Please note that all values here are machine-learned estimates of the indicated method's results, not actual calculations or measurements. Some random noise has been added.

For a system consisting of the Al(001)-on-TiSi2(111) (C54 type) interface carrying O at a coverage of 1.12 ML (remark: not checked against measurements), the surrogate r²SCAN relaxed work of separation (cost per unit area of detaching the film, with the impurity on the more favourable face) is 0.1 J/m².
For an interface between Er3Si5 and Si(110) containing a single H interstitial (remark: an idealized interface), the bulk-to-interface segregation energy at the surrogate r²SCAN level of theory is -1.7 eV.
Using surrogate HSE, we find that the pair binding energy for neutral defects (> 0 is attractive) for interstitial Cu next to interstitial Fe in cubic Sc2O3 (Ia-3) is 0.2 eV.
When the Ru(0001)/rock salt-structured NbC(001) junction incorporating O impurities at 1.0e15 cm⁻² (remark: not checked against measurements) is treated with surrogate r²SCAN, the relaxed separation energy per unit area is about 0.8 J/m².
Q: What is the surrogate HSE binding energy (energy cost of separating the pair) for neutral pair from neutral constituents for a sodium interstitial next to a manganese interstitial (Na_i–Mn_i) in m-HfO2? A: 1.0 eV.
The best-site segregation energy for an interstitial Cl atom at the interface between YGe (CrB type) and Ge(001) (remark: an idealized interface), according to surrogate r²SCAN, is about -3.34 eV.
Property: binding energy (isolated defects minus complex) for neutral defects; system: Hᵢ-Naᵢ in A-La₂O₃; surrogate HSE value: about 0.8 eV.
With exchange and correlation described by surrogate HSE, the binding energy (positive if they attract) (between neutral defects) for a strontium–copper defect pair (Sr_Si–Cu_i) in silicon is about 2.39 eV.
Here the interface segregation energy (lowest-energy interface site minus semiconductor bulk site) for an interface between Sc3Si5 and Ge(001) containing an interstitial Pd atom (remark: an idealized interface) is given by surrogate r²SCAN as -2.2 eV.
The Eb (neutral defects, isolated defects minus complex) obtained with surrogate HSE for the Nb-Zr pair (Nb(i)–Zr(Si)) in Si-I is 1.3 eV.
Surrogate r²SCAN predicts the relaxed work of separation (impurity left on the energetically preferred surface) for the Ta(110)/fluorite-structured CaF2(111) junction incorporating F at a coverage of 0.62 ML (remark: not checked against measurements) to be 0.4 J/m².
The segregation energy (minimum dopant energy over interface sites minus its energy within the semiconductor) that surrogate r²SCAN assigns to a single Co interstitial at the boundary between Si(110) and a film of Sc3In (remark: an idealized interface) is -2.3 eV.
